Learned estimates of DFT results for real and hypothetical materials:

ML-HSE06 + spin-orbit coupling run on GaP0.125As0.875/Ga0.5Al0.5P heterojunction (substrate: AlP(001)) (remark: this method failed a lab check) finished: hole barrier from the first layer into the second = 0.94 eV
ML-r2SCAN with HSE06 band edges run on SrVO3Cl (Pnma, #62), substitutional fluorine impurity at the oxygen site (remark: further charges may be stable) finished: transition level above valence band (0/-1) = 3.94 eV